Estimates, from a fitted model

For each compound: ML-estimated volume per atom [Å³]; ML-estimated bulk modulus [GPa]
AsP3O9 12.77 31.2
MgMnPtO4 11.42 161
Cs2CoSe2O6 18.27 34.8
Yb6C5 16.72 92
C6H5AsGa2O2 12.82 15.3
K2MnSeO4F3 15.56 31.9
Al2PtI8 39.4 10.3
Zr2As2S 19.80 112
KSe4NO15 14.85 24.8
RbKS 34.2 20.4
zinc fluorogermanate (ZnGeF6) 12.07 25.9
Sr4ScTaO8 14.43 125
CdH4C3OIN3 14.58 11.8
Cs2TiGe6O15 14.61 86
NdInPt2 20.9 114
Ba2Sb2Se5 30.7 32.9
Na2Cu(TeO3)2 14.88 38.9
Zn2.95Ca0.05Cr2Hf3O12 11.27 183
CsFeC3N3 17.51 36.9
Pt5P4Pd4 14.60 190
Na3La9Al8Se27 25.4 45.9
Ba3MnSi6Fe7 18.19 82
EuFe0.2Sb12Os3.8 23.6 106
K3AuO2 22.6 29.7